Estimates, from a fitted model

ML-estimated resistivity [μΩ cm]:
CeRu₂Sb₂: 96
Cs₂Eu [P6₃/mmc]: 81
SmAl₀.₉Sc₀.₁₅Ge₀.₉₆ [I4₁md]: 90
ZnBiPt: 36.6
CeC: 110
CoAgGe: 39.9
Nd(PdSn)₂: 42.7
Sb7P3: 76
Sr2As: 104
GeBMo2: 35.6
Hf₃Bi₂ [P4/mbm]: 290
FeNZn₃: 134
ErGa4Rh: 36.7
HfIr [Pm3̄m]: 21.7
ZrCo3: 38.3
Li₂₂Tl₇Ag₃₆: 10.0
As₂CaFe₁.₈₇Mo₀.₁₃ [I4/mmm]: 330
DyFe₀.₁₆Si₂Os₁.₈₄: 57
CeAl₂Pt₄: 46.4
Ca(NiP₂)₂: 139
Na₅Sr₃N: 19.5
HoTi₀.₈₅Zr₀.₁₅Ge [P4/nmm]: 120
LiSr: 22.5
PrRh₂Hg₂C: 61